Surrogate-model predictions

| compound | theory | remark | work of separation [J m-2] |
|---|---|---|---|
| R-3m NaTmS2(10-14) on P-43m Cu3TaSe4(100) | ML-predicted r2SCAN+rVV10 | - | 0.8 |
| hexagonal Nb₂AlC (0001) deposited on tetragonal CdAs₂ (100) | ML-predicted r2SCAN+rVV10 | this method failed a lab check: work of separation | 3.2 |
| cubic BaTe (100) deposited on cubic FeSi (100) | ML-predicted r2SCAN+rVV10 | - | 1 |
| kesterite-type Cu₂ZnSnS₄ (100) deposited on cubic AgCl (100) | ML-predicted r2SCAN+rVV10 | - | 0.6 |
| P63/mmc Ti3AlC2(0001) on P4/mmm FePd(101) | ML-predicted r2SCAN+rVV10 | - | 4.5 |
| hexagonal Hf₃Al₃C₅ (0001) deposited on monoclinic Ag₂SiS₃ (10-1) | ML-predicted r2SCAN+rVV10 | this method failed a lab check: work of separation | 1.7 |
| hexagonal Ti₃Se₄ (11-20) deposited on tetragonal Nb₄N₅ (100) | ML-predicted r2SCAN+rVV10 | - | 1.2 |
| orthorhombic Mo₂C (010) deposited on rhombohedral Al₂O₃ (01-12) | ML-predicted r2SCAN+rVV10 | this method failed a lab check: work of separation | 2.6 |
| I41/amd BaCu2O2(001) on Pnnm OsP2(101) | ML-predicted r2SCAN+rVV10 | - | 1.4 |
| hexagonal Ta₂AlC (0001) deposited on tetragonal W₂B (211) | ML-predicted r2SCAN+rVV10 | - | 6.1 |
| tetragonal Pd₄S (100) deposited on monoclinic As₂Te₃ (001) | ML-predicted r2SCAN+rVV10 | this method failed a lab check: work of separation | 2 |
| I41md NbAs(001) on P63mc InN(10-10) | ML-predicted r2SCAN+rVV10 | this method failed a lab check: work of separation | 3.4 |
| Co(0001) on Sn-ended CaSnO3(010) (orthorhombic perovskite structure) | ML-predicted r2SCAN+rVV10 | this method failed a lab check: a work of adhesion's change between two substrates | 2 |
| Pm-3m NiAl(110) on Fddd Ag2SO4(011) | ML-predicted r2SCAN+rVV10 | this method failed a lab check: work of separation | 1.9 |
| Pnma FeB(210) on Fm-3m LiF(100) | ML-predicted r2SCAN+rVV10 | this method failed a lab check: work of separation | 0.4 |
| tetragonal BaHI (001) deposited on trirutile-type MgTa₂O₆ (100) | ML-predicted r2SCAN+rVV10 | - | 0.5 |